Surrogate-model predictions

## film of niobium arsenide (001) on potassium tetrachloropalladate(II) (001)
ML-r2SCAN+rVV10 results
remark: this method failed a lab check: work of separation
work of separation: 1.9 J/m²

## film of Ir3Si(101) on cobalt digermanide (110)
ML-r2SCAN+rVV10 results
work of separation: 3.87 J/m²

## film of diiridium phosphide (100) on ZrRh3(100)
ML-r2SCAN+rVV10 results
work of separation: 6.47 J/m²

## Im-3m V(100) on I41/amd ZrSiO4(110)
ML-r2SCAN+rVV10 results
remark: this method failed a lab check: work of separation
work of separation: 1.92 J/m²

## film of LaRh2(100) on aluminum(100)
ML-r2SCAN+rVV10 results
work of separation: 3.94 J/m²

## film of YAg(100) on ScPtSb(110)
ML-r2SCAN+rVV10 results
remark: this method failed a lab check: work of separation
work of separation: 2.5 J/m²

## film of PrMg(100) on RuGe(100)
ML-r2SCAN+rVV10 results
remark: this method failed a lab check: work of separation
work of separation: 3.25 J/m²

## Cmcm ScSi(111) on Cc Cu2SiSe3(010)
ML-r2SCAN+rVV10 results
remark: this method failed a lab check: work of separation
work of separation: 1.52 J/m²

## film of titanium hydride (101) on arsenic(0001)
ML-r2SCAN+rVV10 results
work of separation: 0.8 J/m²

## film of trimolybdenum silicide (111) on rubidium hexachloroplatinate (111)
ML-r2SCAN+rVV10 results
remark: this method failed a lab check: work of separation
work of separation: 1.64 J/m²

## CuPd(110) bonded to Si-terminated lanthanum oxyorthosilicate (010) (X1 oxyorthosilicate type)
ML-r2SCAN+rVV10 results
remark: this method failed a lab check: a work of adhesion's change between two substrates
work of separation: 0.97 J/m²

## film of FeAl3Si2(001) on NbRh3(100)
ML-r2SCAN+rVV10 results
work of separation: 5.21 J/m²

## film of Ti2InN(0001) on Pt3Ge(211)
ML-r2SCAN+rVV10 results
work of separation: 5.23 J/m²

## film of dicobalt silicide (001) on platinum manganese (110)
ML-r2SCAN+rVV10 results
work of separation: 3.7 J/m²

## film of silicon ditelluride (0001) on SrIn2P2(0001)
ML-r2SCAN+rVV10 results
remark: this method failed a lab check: work of separation
work of separation: 0.93 J/m²

## film of YRh2(110) on strontium titanate (110)
ML-r2SCAN+rVV10 results
remark: this method failed a lab check: work of separation
work of separation: 2.03 J/m²

## film of platinum digermanide (110) on Y3Ge5(001)
ML-r2SCAN+rVV10 results
work of separation: 1.74 J/m²

## film of SrAg5(0001) on molybdenum diselenide (0001)
ML-r2SCAN+rVV10 results
remark: this method failed a lab check: work of separation
work of separation: 0.87 J/m²

## film of scandium diboride (11-20) on lanthanum nitride (100)
ML-r2SCAN+rVV10 results
remark: this method failed a lab check: work of separation
work of separation: 1.43 J/m²

## Cmcm TiSi2(010) on P-3m1 BaMg2Bi2(0001)
ML-r2SCAN+rVV10 results
remark: this method failed a lab check: work of separation
work of separation: 1.45 J/m²

## P21/c MoO2(100) on I4/mmm In(101)
ML-r2SCAN+rVV10 results
work of separation: 0.88 J/m²

## P4/mmm FePt(101) on I41/amd Mo2N(101)
ML-r2SCAN+rVV10 results
work of separation: 4.2 J/m²

## P-4m2 AlInP2(100) [zincblende (110)] on F-43m YNiBi(110)
ML-r2SCAN+rVV10 results
work of separation: 1.39 J/m²

## film of rubidium selenide (110) on InGaP2(112) [zincblende (110)]
ML-r2SCAN+rVV10 results
work of separation: 0.72 J/m²